Surrogate-model predictions

Q: What does surrogate HSE06 give for a vacancy of Ge next to interstitial Be in α-quartz GeO2 (P3121) (remark: shallow levels aren't counted)?
A: The (0/2-) CTL above the VBM is 4.36 eV.

Task: estimate the ML-HSE06 result for a hafnium-on-aluminum substitution adjacent to a tellurium-on-oxygen substitution in α-alumina (remark: shallow levels aren't counted).
Answer: (3+/2+) CTL above the VBM 1.34 eV

Task: estimate the ML-estimated HSE06 result for a sodium-on-gallium substitution adjacent to a titanium-on-gallium substitution in cubic gallium phosphide (remark: shallow levels aren't counted).
Answer: (-/2-) CTL above the VBM 1.77 eV

Task: estimate the ML-HSE06 result for a cadmium-on-silicon substitution adjacent to fluorine in an interstitial position in zirconium silicate (No. 141) (remark: shallow levels aren't counted).
Answer: (2-/3-) CTL above the VBM 2.64 eV

Task: estimate the ML-HSE06 result for a germanium-on-magnesium substitution adjacent to a sulfur-on-oxygen substitution in rock-salt magnesium oxide (remark: shallow levels aren't counted).
Answer: (2+/0) CTL above the VBM 4.26 eV

Task: estimate the ML-HSE06 result for an aluminum-on-tin substitution adjacent to a carbon-on-tin substitution in rutile tin dioxide (remark: shallow levels aren't counted).
Answer: (+/0) CTL above the VBM 0.67 eV

Task: estimate the estimated HSE06 result for an arsenic-on-oxygen substitution adjacent to iron in an interstitial position in bixbyite indium oxide (No. 206) (remark: shallow levels aren't counted).
Answer: (7+/5+) CTL above the VBM 0.59 eV

Task: estimate the estimated HSE06 result for interstitial Co next to interstitial F in monoclinic HfO2 (P21/c) (remark: shallow levels aren't counted).
Answer: (+/0) CTL above the VBM 3.04 eV

Q: What does surrogate HSE06 give for a fluorine-on-oxygen substitution adjacent to vanadium in an interstitial position in α-quartz silica (remark: shallow levels aren't counted)?
A: The (+/0) CTL above the VBM is 4.63 eV.

Q: What does estimated HSE06 give for a germanium-on-lanthanum substitution adjacent to a magnesium-on-lanthanum substitution in A-lanthanum oxide (remark: shallow levels aren't counted)?
A: The (0/2-) CTL above the VBM is 3.52 eV.

Q: What does ML-predicted HSE06 give for Sb on Ga's site next to Si on Ga's site in zinc-blende GaAs (F-43m) (remark: shallow levels aren't counted)?
A: The (2+/+) CTL above the VBM is 1.24 eV.

Task: estimate the estimated HSE06 result for a gallium-on-hafnium substitution adjacent to a lanthanum-on-zirconium substitution in ordered Hf0.5Zr0.5O2 (No. 7) (ordered alloy phase) (remark: shallow levels aren't counted).
Answer: (2-/4-) CTL above the VBM 5.45 eV